Output of a DFT surrogate:

With ML-r2SCAN+rVV10, we obtain for the (101) surface of SnTe2 (I-42d) (from the bulk band edges) an IP of 5.11 eV.

Calculations on a (0 1 0)-oriented Ni$_3$HfO$_5$ surface (P$\bar{1}$, no. 2) (from the bulk band edges) with ML-hybrid DFT (HSE06) yield an IP of 6.23 eV.

With ML-DFT (r2SCAN), we obtain for a (1 1 $\bar{1}$)-oriented Sr$_5$Mn$_2$N$_6$ surface (C2/c, no. 15) (from the bulk band edges) an IP of 2.31 eV.

With ML-hybrid DFT (HSE06), we obtain for a (1 1 0)-oriented surface of potassium hexachloromanganate(IV) (Fm$\bar{3}$m, no. 225) (from the bulk band edges) an IP of 8.09 eV.

Calculations on a (1 0 1)-oriented KTl$_3$Cu$_4$O$_4$ surface (C2, no. 5) (from the bulk band edges) with ML-DFT (r2SCAN) yield an IP of 3.98 eV.

Calculations on a (2 1 0)-oriented Pb$_2$FeWO$_6$ surface (Pnma, no. 62) (from the bulk band edges) with ML-hybrid DFT (HSE06) yield an IP of 5.33 eV.

Calculations on a (1 3 0)-oriented LiFeF$_3$ surface (Cmcm, no. 63) (from the bulk band edges) with ML-hybrid DFT (HSE06) yield an IP of 4.88 eV.

Calculations on a (1 0 0)-oriented strontium plumbate surface (Pnma, no. 62) (from the bulk band edges) with ML-hybrid DFT (HSE06) yield an IP of 7.21 eV.

Calculations on a (0 1 0)-oriented BaScFeF$_7$ surface (P2$_1$/c, no. 14) (from the bulk band edges) with ML-r2SCAN+U yield an IP of 5.39 eV.

With ML-hybrid DFT (HSE06), we obtain for the (001) surface of Ga(SeO4)F (C2/c) (from the bulk band edges) an IP of 10.93 eV.

With ML-hybrid DFT (HSE06), we obtain for the (100) surface of GaVO4 (I41/amd) (from the bulk band edges) an IP of 9.26 eV.

Calculations on the (001) surface of B2AsSb (P-4m2) (from the bulk band edges) with ML-hybrid DFT (HSE06) yield an IP of 4.89 eV.

With ML-DFT (r2SCAN), we obtain for a (1 0 0)-oriented Cd$_8$Ga$_7$SbP$_8$S$_8$ surface (P1, no. 1) (from the bulk band edges) an IP of 5.17 eV.

With ML-DFT (r2SCAN), we obtain for a (1 0 0)-oriented Ba$_4$BeZn$_3$As$_8$O$_{28}$ surface (P2$_1$, no. 4) (from the bulk band edges) an IP of 7.00 eV.

With ML-hybrid DFT (HSE06), we obtain for a (1 0 0)-oriented SrMgGe surface (Pnma, no. 62) (from the bulk band edges) an IP of 1.89 eV.

With ML-r2SCAN+U, we obtain for the (311) surface of Li4CrF7 (F-43m) (from the bulk band edges) an IP of 7.01 eV.

Calculations on the (31-1) surface of Tl2Ca2US6 (C2/m) (from the bulk band edges) with ML-hybrid DFT (HSE06) yield an IP of 5.61 eV.

With ML-hybrid DFT (HSE06), we obtain for the (10-10) surface of Na2BaMn(PO4)2 (P-3m1) (from the bulk band edges) an IP of 5.17 eV.

Calculations on a (1 0 0)-oriented boron arsenate surface (I$\bar{4}$, no. 82) (from the bulk band edges) with ML-DFT (r2SCAN) yield an IP of 10.65 eV.

With ML-r2SCAN+rVV10, we obtain for a (0 2 3)-oriented SrYAgTe$_3$ surface (C2/m, no. 12) (from the bulk band edges) an IP of 4.68 eV.

Calculations on the (01-12) surface of BaZn6O(PO4)4 (R-3m) (from the bulk band edges) with ML-DFT (r2SCAN) yield an IP of 6.61 eV.

With ML-hybrid DFT (HSE06), we obtain for a (1 0 2)-oriented BaLa$_2$MnS$_5$ surface (I4/mcm, no. 140) (from the bulk band edges) an IP of 5.30 eV.

Calculations on a (0 0 1)-oriented nickel pyrovanadate surface (C2/c, no. 15) (from the bulk band edges) with ML-hybrid DFT (HSE06) yield an IP of 7.84 eV.

Calculations on a (0 0 1)-oriented Cu$_2$HgSiS$_4$ surface (I$\bar{4}$2m, no. 121) (from the bulk band edges) with ML-DFT (r2SCAN) yield an IP of 4.90 eV.